Surrogate-model predictions

| compound | theory | remark | work of separation [J/m²] |
|---|---|---|---|
| Fm-3m MgO(100) on R-3m TlBiS2(0001) | estimated r2SCAN+rVV10 | - | 0.22 |
| β-W (100)/monoclinic Pd7Se2 (001) stack | estimated r2SCAN+rVV10 | - | 4.1 |
| hexagonal CuS (0001)/tetragonal FeNi (101) stack | estimated r2SCAN+rVV10 | - | 2.78 |
| α2-Ti3Al (0001)/hexagonal C (0001) stack | estimated r2SCAN+rVV10 | - | 1.25 |
| tetragonal FePt (101)/C49 ZrSi2 (010) stack | estimated r2SCAN+rVV10 | - | 3.97 |
| tetragonal Co2B (211)/tetragonal CuGaSe2 (110) stack | estimated r2SCAN+rVV10 | this method failed a lab check: work of separation | 1.78 |
| Pnnm NiSb2(101) on Cmcm CrB(010) | estimated r2SCAN+rVV10 | - | 2.83 |
| P-3m1 PdTe2(0001) on P21/m Ir4Si5(100) | estimated r2SCAN+rVV10 | - | 1.25 |
| Pnna GeAsSe(001) on F-43m BN(100) | estimated r2SCAN+rVV10 | - | 0.55 |
| tetragonal TiAlN2 (110) [rock salt (100)]/fcc Cu (110) stack | estimated r2SCAN+rVV10 | - | 1.88 |
| Sc(0001) on WSi2(110) (molybdenum disilicide structure) | estimated r2SCAN+rVV10 | this method has passed no lab check, and failed one on pairs that react | 3.73 |
| cubic RuAl (110)/cubic Bi2Sn2O7 (110) stack | estimated r2SCAN+rVV10 | this method failed a lab check: work of separation | 1.58 |
| tetragonal Ta5Si3 (110)/trigonal GaPO4 (10-12) stack | estimated r2SCAN+rVV10 | this method failed a lab check: work of separation | 2.59 |
| tetragonal Co2B (101)/kagome CoSn (20-21) stack | estimated r2SCAN+rVV10 | - | 3.24 |
| cubic Co2MnSi (110)/hexagonal Zr (0001) stack | estimated r2SCAN+rVV10 | - | 4.26 |
| α-Pa (110)/cubic ZrMo2 (111) stack | estimated r2SCAN+rVV10 | - | 5.09 |
| Fd-3m ScNi2(100) on I4/mcm Hf2Si(001) | estimated r2SCAN+rVV10 | - | 4.32 |
| tetragonal FePt (101)/rhombohedral CaCN2 (01-12) stack | estimated r2SCAN+rVV10 | this method failed a lab check: work of separation | 0.7 |
| cubic LaB6 (111)/B2 VTc (100) stack | estimated r2SCAN+rVV10 | - | 3.31 |
| cubic LaSb (100)/cubic YNiBi (110) stack | estimated r2SCAN+rVV10 | this method failed a lab check: work of separation | 1.23 |
| tetragonal Zr3Te (100)/hexagonal Mg (0001) stack | estimated r2SCAN+rVV10 | - | 1.7 |
| cubic PdCu3 (100)/tetragonal Ta5Si3 (110) stack | estimated r2SCAN+rVV10 | - | 3.99 |
| cubic CoAl (110)/orthorhombic Bi2TeO5 (100) stack | estimated r2SCAN+rVV10 | this method failed a lab check: work of separation | 0.99 |
| tetragonal Hf2Ge (112)/trigonal BaMg2Sb2 (0001) stack | estimated r2SCAN+rVV10 | this method failed a lab check: work of separation | 1.58 |
| trigonal BaZnO2 (10-10)/cubic RbAu (110) stack | estimated r2SCAN+rVV10 | - | 0.89 |
| hexagonal Nb3Te4 (10-10)/monoclinic InTaO4 (110) stack | estimated r2SCAN+rVV10 | this method failed a lab check: work of separation | 1.33 |
| Pmmn TaNi3(001) on I-42d CuGaSe2(110) | estimated r2SCAN+rVV10 | this method failed a lab check: work of separation | 2.11 |
| tetragonal Ti2N (210)/rhombohedral NiS (02-21) stack | estimated r2SCAN+rVV10 | - | 3.77 |
| P63/mmc Ho(0001) on P63mc BeO(0001)A | estimated r2SCAN+rVV10 | this method failed a lab check: work of separation | 1.95 |
| P4/mmm MnIr(112) on C2/m Nb6C5(11-1) | estimated r2SCAN+rVV10 | - | 3.85 |
| cubic SnF3 (100)/tetragonal Rb2CaH4 (001) stack | estimated r2SCAN+rVV10 | - | 0.88 |
| Fm-3m Ir(110) on P6/mmm NbAu2(11-20) | estimated r2SCAN+rVV10 | - | 5 |